Task: estimate the ML-DFT (r2SCAN) result for Ta4Ti2Nb6Sn3P (P2).
Answer: lowest plasmon energy 19.7 eV

Q: What does ML-r2SCAN+rVV10 shifted to the HSE06 gap give for monoclinic Sr3CdH8C4O20 (P21/c)?
A: The estimated absorption onset relative to the band gap is 0.725 eV.

Q: What does ML-r2SCAN+rVV10 give for rhombohedral YIn5Pt3Cs (R-3m)?
A: The E_coh is 4.34 eV/atom.

Q: What does ML-DFT (r2SCAN) give for tetragonal AlIrLaN (P4/nmm)?
A: The reflectance at 550 nm is 35.5 %.